ML estimates for real and hypothetical materials:

[ML-r2SCAN+U+rVV10] NaTi2Br9 in P63/m: formation energy from the elements = -1.30 eV/atom